In place of calculations or measurements, all entries below give a machine-learned model's estimate of what the named method would yield. Some random noise has been added.

When Li at an interstitial site attached to the vacancy-centred Se4V cluster in silicon is treated with ML-predicted HSE06, the trap binding energy (last interstitial only, all species neutral, positive if trapped) is 1.0 eV.
Within the ML-predicted HSE06 approximation, the defect-defect binding energy for an extra F atom between lattice sites as a nearest neighbour of a single Ag atom replacing Si in Si (Fd-3m) (remark: all defects neutral) takes the value 1.4 eV.
Density functional theory with ML-predicted HSE06 puts the neutral binding energy (referenced to the two isolated neutral defects, positive if pairing is favoured) for the Mg-on-Si substitution and the Hf-on-Ge substitution on neighbouring sites in SiGe (F-43m) at 1.34 eV.
Within the ML-predicted HSE06 approximation, the neutral-state binding energy for the H interstitial as a nearest neighbour of the Zr_i defect in silicon takes the value 1.5 eV.
Property: neutral complex binding energy; system: Ca occupying one Si site directly beside substitutional La on the Ge site in SiGe (F-43m); ML-predicted HSE06 value: 2.2 eV.
ML-predicted HSE06 puts the defect-pair binding energy (all species neutral, positive for attraction) for a complex of O occupying one Si site and a single Sc interstitial at nearest-neighbour separation in SiGe (F-43m) at 2.75 eV.
Note on a complex of one vacancy and one Be on adjoining lattice sites in germanium with interstitial H attached (remark: all defects neutral): interstitial-to-cluster binding energy with ML-predicted HSE06 is 2.0 eV.
According to ML-predicted HSE06, the interstitial detachment energy (cost of moving the added interstitial far from the cluster, all species neutral) for the N interstitial bound to a vacant site bordered by four Zn in substitutional positions in germanium equals 3.4 eV.
At the ML-predicted HSE06 level, the neutral-pair binding energy for SiGe (F-43m) containing Cd at a site normally held by Ge and one N atom in an interstitial position as nearest neighbours is 1.6 eV.
The entry for H at a site normally held by Ge adjacent to interstitial Ni in SiGe, ordered as zinc blende (the real alloy is random) records the ML-predicted HSE06 binding energy (neutral pair relative to its separate neutral parts, positive if bound) as 2.9 eV.
At the ML-predicted HSE06 level, the neutral-pair binding energy for a defect pair in SiGe with the Ga-on-Ge substitution next to Sn substituting for Ge is about 0.3 eV.
According to ML-predicted HSE06, the binding energy of the added interstitial for interstitial Al attached to a dopant-vacancy complex of composition TeV in Si (remark: all defects neutral) equals 5.0 eV.
Checked the ML-predicted HSE06 pair binding energy (neutral charge states, negative if unbound) for an extra Ru atom between lattice sites with an interstitial Co atom as its nearest neighbour in Ge (Fd-3m) and got 1.1 eV.
Within ML-predicted HSE06, the trapping energy (energy released when the neutral cluster binds one more neutral interstitial) for the complex formed when the Nb_i defect joins the Ge2V complex in silicon comes to 2.7 eV.
Note on the 1NN complex of a single As atom replacing Si with interstitial W in Si: pairing energy (isolated neutral defects minus neutral pair, positive if bound) with ML-predicted HSE06 is 0.67 eV.
ML-predicted HSE06 predicts the neutral-pair binding energy (positive when the pair is more stable than its separate neutral parts) for a single Au interstitial paired with a single H interstitial at nearest-neighbour distance in Ge (Fd-3m) to be about 1.7 eV.
ML-predicted HSE06 | the BiSiV cluster in germanium | total neutral-cluster binding energy | 2.13 eV
For a complex of a single vanadium atom replacing Ge and a vacant lattice site at nearest-neighbour separation in Ge, the pair binding energy (energy of the isolated neutral defects minus that of the neutral pair) at the ML-predicted HSE06 level of theory is 2.34 eV.
